Estimates for ideal, clean interfaces

[ML-r2SCAN+rVV10] Zr(0001) coating on MnP-structured NiSi(210) (remark: this method has passed no lab check, and failed one on pairs that react): ideal work of separation (W_sep) = 3.83 J/m²